Estimates, from a fitted model

For each compound: ML-estimated direct gap [electron volts]; ML-estimated enthalpy of formation ΔH_f [eV/at.]; ML-estimated thermal conductivity [W/(m K)]
Te3Pb2SbBiS4, 0.78 -0.33 0.56
YSeI, 3.15 -1.93 2.30
Ca2HgSe3, 2.11 -1.50 0.87
Sn0.9824Se0.15Te0.85, 0.01 -0.31 1.46
P1.94Cr0.06O5, 3.10 -2.25 5.2
AlGe3B3, 1.31 -0.04 10.0
Sn4P4Ru, 1.11 -0.30 2.71
La1.18Bi0.82S3, 1.63 -1.59 0.78
Ge0.1993Sn0.7973Te [Fm-3m], 0.05 -0.28 1.82
Ba0.26Sr0.74TiO3, 3.73 -3.46 4.43
DyMnS3 [Pnma], 1.17 -1.63 1.40
Rb2Hg3Se4 [Fddd], 1.87 -0.67 0.413